H3Pd2O6 [C2/c] by ML-r²SCAN -> highest longitudinal phonon frequency at gamma 2819 cm-1
triclinic potassium gadolinium double molybdate by ML-r²SCAN+U -> highest longitudinal phonon frequency at gamma 971 cm-1
Sr5Si2N6 [C2/m, no. 12] by ML-r²SCAN -> highest longitudinal phonon frequency at gamma 884 cm-1
Na2CO3 [C2/c] by ML-r²SCAN -> highest longitudinal phonon frequency at gamma 1577 cm-1
Ag3VSe2Te2 [Cmm2] by ML-r²SCAN+rVV10 -> highest longitudinal phonon frequency at gamma 309 cm-1
KNaThSe3 [Cmcm] by ML-r²SCAN+rVV10 -> highest longitudinal phonon frequency at gamma 241 cm-1
chalcopyrite MgSnSb2 by ML-r²SCAN+rVV10 -> highest longitudinal phonon frequency at gamma 264 cm-1
ZnGeAsP [I212121, no. 24] by ML-r²SCAN -> highest longitudinal phonon frequency at gamma 372 cm-1